La1 S1 Te1 Tl1 [R-3m] / ML-r2SCAN+rVV10 / mh*: 0.57 mₑ
Cu2 Fe2 S3 Te1 [P1] / ML-r2SCAN / mh*: 1.28 mₑ
S4 Sn1 Sr3 [Pmm2] / ML-r2SCAN+rVV10 / mh*: 0.279 mₑ
MgLa2PtO5 [P4/mbm] / ML-r2SCAN / mh*: 2.07 mₑ
In2 Na2 Sb3 [P21/c] / ML-r2SCAN+rVV10 / mh*: 0.46 mₑ
K7RbNi2Se2O12 [P-1] / ML-r2SCAN+U / mh*: 27.2 mₑ
Hf1 O6 Sn1 Sr2 [R3] / an ML model of a calculation of effective masses (r2SCAN on HSE06's structure, without spin-orbit coupling) / direction-averaged hole mass: 3.18 mₑ
As2 Cs2 Ga2 O9 [P-1] / ML-r2SCAN / mh*: 13.6 mₑ
Ca16 O48 Sb3 Sc1 V12 [I4/mmm] / ML-r2SCAN+U / mh*: 5.1 mₑ
Mn1 O7 W2 [P21] / ML-r2SCAN+U / mh*: 8.9 mₑ
Ag2 Br9 Cl5 Na1 Sc3 [Cmcm] / ML-r2SCAN+rVV10 / mh*: 2.32 mₑ
Cs1 I3 Ti1 [C2/c] / ML-r2SCAN+U+rVV10 / mh*: 7.3 mₑ
At2 Ba9 N2 P6 Sb6 Sr13 [P63/mmc] / ML-r2SCAN+rVV10 / mh*: 0.64 mₑ
Cs1 Sb1 Se2 Te3 [P1] / ML-r2SCAN+rVV10 / mh*: 1.06 mₑ
Cr1 F5 Mg1 [C2/m] / ML-r2SCAN+U / mh*: 13.5 mₑ
Cr2 F12 K1 Na1 Rb4 [P21212] / ML-r2SCAN+U / mh*: 48 mₑ
Pb1 Rb2 S4 Zr1 [P21] / ML-r2SCAN+rVV10 / mh*: 1.14 mₑ
CsCd2I5 [P21/m] / ML-r2SCAN+rVV10 / mh*: 1.62 mₑ
Sn3Si2O(PO4)6 [R-3] / ML-r2SCAN / mh*: 10.3 mₑ
B2 Ni1 O5 Zn1 [C2] / ML-r2SCAN / mh*: 4.0 mₑ
Mg3 S2 Te1 [Cmcm], carriers: holes / ML-HSE06 with spin-orbit coupling where it matters, averaged at 300 K, over all directions / average effective mass of holes with the HSE06 hybrid functional: 0.75 mₑ
AuOBr [R-3] / ML-r2SCAN / mh*: 3.3 mₑ
Y5W6O26 [P-1] / ML-r2SCAN+U / mh*: 14.7 mₑ
C3H7NO2 [P212121] / ML-r2SCAN+rVV10 / mh*: 9.7 mₑ
Ca1 In4 Se7 [Pc] / ML-r2SCAN+rVV10 / mh*: 1.69 mₑ
F6 Sn1 Zr1 [Aea2] / ML-r2SCAN / mh*: 1.85 mₑ
RbTa2SbO8 [P2/c] / ML-r2SCAN+rVV10 / mh*: 6.0 mₑ
Co1 H34 La22 O12 P6 [P-1] / ML-r2SCAN+rVV10 / mh*: 6.0 mₑ
Lu1 Rb1 S1 Te1 [P3m1] / ML-r2SCAN+rVV10 / mh*: 0.59 mₑ
Cu1 K1 Na4 O2 Se1 [P4/mmm] / ML-r2SCAN / mh*: 6.8 mₑ
C10H10Br2N2O [P-1] / ML-r2SCAN+rVV10 / mh*: 6.9 mₑ
Br6 Na1 Rb2 V1 [C2/m] / ML-r2SCAN+U+rVV10 / mh*: 6.4 mₑ